Machine-learning estimates:

crystal & space group & theory & static dielectric constant ε0 \\
\hline
Al3 H6 K1 O14 Se2 & R-3m, no. 166 & ML-r²SCAN+U and HSE06 & 6.22 \\
Ni1 O2 Rb3 & P2_1/c, no. 14 & ML-r2SCAN & 9.2 \\
Cl4 Gd1 H2 La1 & P-6m2, no. 187 & ML-r²SCAN and r²SCAN+rVV10 & 8.5 \\
Cr1 O6 Se1 Sr1 & C2, no. 5 & ML-r²SCAN and HSE06 & 12.4 \\
N10 Ru3 Sn2 & P4_2/mnm, no. 136 & ML-r²SCANh & 23.5 \\
Y2Cd2O5 & C2/m & ML-r²SCAN and HSE06 & 15.7 \\
CsRbTm2Si2S8 & P212121 & ML-r²SCAN and HSE06 & 9.2 \\
Ag3 O6 Sb1 Sr2 & Fddd, no. 70 & ML-PBE0 & 9.5 \\